Predictions of a model fitted to DFT for known or invented materials (not calculations):

At the ML-r²SCAN level, LiNb7V3Se14 (I-42m, #121) shows a predicted E_gap of 0.00 eV.
At the ML-r2SCAN with HSE06's shift level, GeTeSeS glass (atomic ratio Ge:Te:Se:S = 15:54:7:24) (remark: a learned potential made the glass; this method failed a lab check) shows a predicted Tauc gap of 0.83 eV.